Estimated by a model fitted to DFT

Calculations on a H–Li defect pair (H_i–Li_i) in Cu2O (No. 224) with estimated HSE06 hybrid DFT yield an E_bind (positive if bound) for H_i′ + Li_i^• → (H_i-Li_i)^× of 1.09 eV.
Calculations on Cl on O's site next to Na on Al's site in alpha-Al2O3 (R-3c) with ML-HSE06 hybrid DFT (remark: shallow levels aren't counted) yield a (+2/+1) defect level above the top of the valence band of 0.34 eV.
With ML-predicted HSE06 hybrid DFT, we obtain for F on O's site next to interstitial Be in wurtzite ZnO (P63mc) an E_bind (positive if bound) for F_O^• + Be_i^•• → (F_O-Be_i)^••• of -1.1 eV.
Calculations on a Mg–Li defect pair (Mg_Si–Li_i) in c-Si with surrogate HSE06 hybrid DFT yield an E_bind (positive if bound) for Mg_Si′ + Li_i^• → (Mg_Si-Li_i)^× of 0.81 eV.